ScAs contact on InAlAs2 (110) by ML-r²SCAN with HSE06 band edges (remark: this method failed a lab check) -> E_c − E_F at the interface 0.66 eV
Ir (111)/NaTaO3 (010) stack by ML-r²SCAN+rVV10 with HSE06 band edges -> E_c − E_F at the interface 0.99 eV
amorphous Se oxynitride with 35% N by an ML model of a learned potential -> density 3.74 g/cc
B2 YbCd, (100)-oriented surface by ML-r2SCAN -> WF 3.51 eV
Fm-3m TaC(100) on Fm-3m NaCl(100), fit 2 by ML-r²SCAN+rVV10 with HSE06 band edges (remark: this method failed a lab check) -> E_c − E_F at the interface 2.12 eV
non-crystalline Sn-Si-Zn-Ge-O (cation ratio Sn:Si:Zn:Ge = 32:29:23:16) by ML-r2SCAN (remark: a learned potential made the glass) -> static relative permittivity 9.5
Cmce Ba2PdF6(100) on P21/c Bi2O3(10-1) by ML-r²SCAN+rVV10 (remark: this method failed a lab check) -> separation work 0.60 J m-2
Ba6AlGa3O14 (space group P2_1, monoclinic) by ML-r2SCAN -> direction-averaged phonon thermal conductivity of the isotopically pure crystal at 300 K from the Boltzmann transport equation with r2SCAN 0.97 W m⁻¹ K⁻¹